Estimates, from a fitted model

For each compound: ML-estimated Debye temperature [K]; ML-estimated compression modulus [GPa]; ML-estimated heat of formation [eV per atom]; ML-estimated volume per atom [Å³]
Ge₀.₅₆Fe₁.₄₄As is 337 120 -0.16 14.12
intermetallic CaRh₂In₂ is 227 90 -0.53 20.9
RbCSO is 176 17 -1.15 21.8
Ti₃RhGe (titanium rhodium germanide) is 398 150 -0.69 15.87
intermetallic TbTaSn is 219 100 -0.53 23.2
Mn0.95Cd0.05F2 is 387 90 -2.93 13.15
SrPdZn is 216 57 -0.55 22.6
intermetallic ZrNb₂Ni is 258 150 -0.20 17.30
Ge₀.₀₀₅TePb₀.₉₉₅ is 168 41 -0.36 33.2
PrNiAs (praseodymium nickel arsenide) is 284 100 -1.10 19.72
YFe7.96Mo4.04 is 426 200 -0.04 13.65
LuSn₂Ge₂ (lutetium tin germanide) is 237 73 -0.39 22.6
intermetallic CrBi₃Rh is 116 53 -0.12 24.0
SrCuGe₃ (strontium copper germanide) is 307 71 -0.37 20.0
Si2Pt (Fddd) is 364 170 -0.45 15.54
BPt₄ is 226 260 -0.13 13.71